Rough figures, taken from calculations and perturbed at random.

The value we adopt for the approximate HSE06 hybrid DFT (+/3+) transition level above the valence band of the C_O–N_O complex in monoclinic ordered Hf₀.₅Zr₀.₅O₂ (Pc, ordered alloy) (remark: a level of C_O–N_O may be missing) is 2.78 eV.
According to approximate r2SCAN meta-GGA, the 3D migration barrier for Fe migration by the interstitial mechanism in AlAs (F-43m, zinc-blende, charge 0, unpaired electrons: 2) equals 1.1 eV.
Based on approximate r²SCAN with HSE06 band edges, the electron injection barrier for an ytterbium contact on c-BN(001) (remark: this method failed its lab check) is estimated at about 4.6 eV.
Entry for the Lu_Hf defect in baddeleyite-type hafnia: approximate HSE06 hybrid DFT (-/0) acceptor level below the conduction band = 5.3 eV.
The approximate r2SCAN meta-GGA segregation energy relative to bulk silicon for the GaP/Si(001) heterojunction with As replacing an interfacial Si atom (incorporated dose: 1.69x10^14 at/cm2) is about -0.2 eV.
Here the Arrhenius activation energy for diffusion for diffusion of the Mn_Ta-V_Ta complex in bcc tantalum metal is given by approximate r2SCAN meta-GGA as about 3.8 eV.
This section concerns Ga on Al's site next to interstitial O in alpha-Al2O3 (R-3c), whose complex binding energy (positive = bound) for neutral pair from neutral constituents in approximate HSE06 hybrid DFT is 0.1 eV.
The complex binding energy (positive = bound) for neutral pair from neutral constituents for the C_O–C_O complex in baddeleyite-type hafnia (remark: a level of C_O–C_O may be missing), according to approximate HSE06 hybrid DFT, is about 5.02 eV.
The entry for the GaAs/Ge(001) heterojunction with S replacing an interfacial Ge atom (incorporated dose: 1.55x10^14 at/cm2) records the approximate r2SCAN meta-GGA segregation energy relative to bulk germanium as -0.61 eV.
Based on approximate r2SCAN meta-GGA, the E_seg (relative to bulk Si₀.₇₅Ge₀.₂₅) for Te substituting for Ge or Si at the Si₀.₇₅Ge₀.₂₅/Si(001) heterointerface (incorporated dose: 0.84x10^14 at/cm2) (remark: the alloy is an ordered stand-in) is estimated at about 0.09 eV.
Entry for diffusion of the Ca_Ga-V_Ga complex in zinc-blende gallium(III) arsenide (-4 charge state) (remark: The guest and the vacancy have formal charges of one sign, so they may repel, and be kept together only by the definition; The r2SCAN search in 216 sites also met a path whose top is at only about 1.9 eV; The lowest form's or the saddle's largest moves, in the smaller cell and then in HSE06, add up to over 0.8 Å, so HSE06's value is less sure): approximate HSE06 hybrid DFT 3D migration barrier = about 2.10 eV.
For the highest transition state energy for dopant hopping of S migration by the vacancy mechanism in SiC (P63mc, 4H, on Si's site, paired with a vacancy of Si, charge +1, unpaired electrons: 1), approximate r2SCAN meta-GGA yields about 1.9 eV.
Here the complex binding energy (positive = bound) for neutral pair from neutral constituents for the Zn_Al–Zn_Al complex in wurtzite aluminum nitride (P6₃mc) is given by approximate HSE06 hybrid DFT as 0.6 eV.
System: the S_O–Cuᵢ complex in monoclinic hafnia (P2₁/c) (remark: a level of S_O–Cu_i may be missing); functional: approximate HSE06 hybrid DFT; metastable (-/0) acceptor level below the conduction band: 1.4 eV.
